Machine-learning estimates, not calculations

We ran estimated HSE06 on C on N's site next to La on B's site in h-BN (P63/mmc) (remark: shallow levels aren't counted) and found that its transition level above valence band (0/-1) is 3.34 eV.
When a pair made of P on the N site and Cd on the Si site in Si2N2O (No. 36) is calculated with surrogate HSE06 (remark: shallow levels aren't counted), the transition level above valence band (+1/0) is 1.58 eV.